Q: What does ML-r2SCAN+rVV10 give for rhombohedral Pd20Te7(01-12) on top of cubic Si(100), lattice match 3 (remark: this method failed a lab check)?
A: The interfacial work of separation is 2.87 J m⁻².

Q: What does ML-r2SCAN+rVV10 give for oP10-CrB4(001) on top of TiO2(101) (I41/amd) (remark: this method failed a lab check)?
A: The interfacial work of separation is 1.59 J m⁻².

Q: What does ML-r2SCAN+rVV10 give for ζ-Fe2N-type W2C(010) on top of NaCl-type LiI(111) (remark: this method failed a lab check)?
A: The interfacial work of separation is 1.04 J m⁻².

Task: estimate the ML-r2SCAN+rVV10 result for Fm-3m Ir(111) on Fm-3m CaS(100) (remark: this method failed a lab check).
Answer: interfacial work of separation 1.35 J m⁻²

Task: estimate the ML-r2SCAN+rVV10 result for Fm-3m KCl(100) on I4/mmm XeF2(101) (remark: this method failed a lab check).
Answer: interfacial work of separation 0.16 J m⁻²

Task: estimate the ML-r2SCAN+rVV10 result for cubic Ir(110) on top of trigonal CaCd2As2(0001) (remark: this method failed a lab check).
Answer: interfacial work of separation 2.72 J m⁻²

Task: estimate the ML-r2SCAN+rVV10 result for CsCl-type ErMg(100) on top of hexagonal AlN(11-20) (remark: this method failed a lab check).
Answer: interfacial work of separation 2.35 J m⁻²

Q: What does ML-r2SCAN+rVV10 give for hexagonal NbB2(0001) on top of SiO2(001) (I-42d) (remark: this method failed a lab check)?
A: The interfacial work of separation is 2.59 J m⁻².